Rough figures, taken from calculations and perturbed at random

{"compound": "silicon", "system": "Au_Si-S_Si complex", "method": "approximate HSE06", "binding energy, neutral complex from neutral partners [eV]": 2.62}
{"compound": "β-Ga2O3", "system": "substitutional zirconium on the gallium sublattice beside substitutional zirconium on the gallium sublattice", "method": "approximate HSE06", "binding energy (positive if they attract) (Fermi level at the conduction band's bottom) [eV]": -0.07}
{"compound": "wurtzite GaN", "space_group": "P63mc", "system": "complex of Al at a Ga site and a F atom at an interstitial site", "method": "approximate HSE06", "remark": "Al_Ga–F_i can rearrange into a lower defect; F_i can rearrange into a lower defect", "neutral-state association energy [eV]": 0.46}
{"compound": "HfZrO4", "space_group": "Pc", "system": "vacant O site and F occupying one O site on neighbouring sites, an ordered alloy", "method": "approximate HSE06", "binding energy at E_F = the host's own trapped hole's level [eV]": -0.32}
{"compound": "hexagonal GeO2", "system": "Si substituting for Ge beside P in place of one Ge atom", "method": "approximate HSE06", "binding energy for E_F pinned at the host's own trapped hole's level [eV]": 0.18}
{"compound": "monoclinic HfO2", "system": "Mg replacing a Hf atom beside Al replacing a Hf atom", "method": "approximate HSE06", "remark": "the host may rearrange around Al_Hf–Mg_Hf(0)", "complex binding energy, Al_Hf(0) + Mg_Hf(0) → Al_Hf–Mg_Hf(0) [eV]": 0.97}
{"compound": "4H-SiC", "system": "C on Si's site next to Sc on Si's site", "method": "approximate HSE06", "binding energy of the complex formed via C_Si(0) + Sc_Si(0) → C_Si–Sc_Si(0) [eV]": 0.81}
{"compound": "monoclinic ZrO2", "space_group": "P21/c", "system": "nearest-neighbor pair of a H atom at an interstitial site and a missing Zr atom", "method": "approximate HSE06", "remark": "the host may rearrange around v_Zr–H_i(+1); the host may rearrange around v_Zr(0); v_Zr can rearrange into a lower defect", "binding energy (positive if they attract) (v_Zr(0) + H_i(+1) → v_Zr–H_i(+1)) [eV]": 1.15}
{"compound": "α-Al2O3", "system": "C_O-V_O complex", "method": "approximate HSE06", "complex binding energy, C_O(-1) + v_O(0) → C_O–v_O(-1) [eV]": 0.94}
{"compound": "α-quartz SiO2", "system": "one N atom in place of a host O atom paired with Li at an interstitial site at nearest-neighbour distance", "method": "approximate HSE06", "binding energy (attraction positive) for N_O(0) + Li_i(+1) → N_O–Li_i(+1) [eV]": 0.04}
{"compound": "β-Si3N4", "space_group": "P63/m", "system": "C at a site normally held by N next to an extra H atom between lattice sites", "method": "approximate HSE06", "energy lowering upon pairing, C_N(-1) + H_i(-1) → C_N–H_i(-2) [eV]": -0.18}